Machine-learning estimates, not calculations

diamond cubic Si (Fd$\bar{3}$m, No. 227), Ni-Cl pair (Ni$_\text{i}$–Cl$_\text{Si}$) by ML-estimated HSE06 (remark: shallow levels aren't counted) => transition level above valence band (+2/+1) 0.4 eV
4H-SiC (P6$_3$mc, No. 186), vanadium interstitial adjacent to an Al-on-Si substitution by estimated HSE06 (remark: shallow levels aren't counted) => transition level above valence band (+1/0) 1.97 eV
o-HfO$_2$ (Pca2$_1$, No. 29), Ti-Sn pair (TiHf–SnHf) by ML-predicted HSE06 (remark: shallow levels aren't counted) => transition level above valence band (-1/-3) 4.73 eV
cubic Y2O3 (Ia-3), B on Y's site next to Hf on Y's site by estimated HSE06 (remark: shallow levels aren't counted) => transition level above valence band (+2/+1) 0.71 eV
monoclinic ZrHfO$_4$ (Pc, No. 7), F-N pair (F$_\text{i}$–N$_\text{O}$), ordered alloy structure by estimated HSE06 (remark: shallow levels aren't counted) => transition level above valence band (0/-2) 2.4 eV
wurtzite AlN (P6$_3$mc, No. 186), S-Cl pair (SN–ClN) by ML-HSE06 (remark: shallow levels aren't counted) => transition level above valence band (+2/+1) 4.23 eV